Surrogate-model predictions

BN, interstitially diffusing Cr in the 0 charge state, hexagonal by ML-predicted r2SCAN -> energy barrier for diffusion (excluding formation) 0.24 eV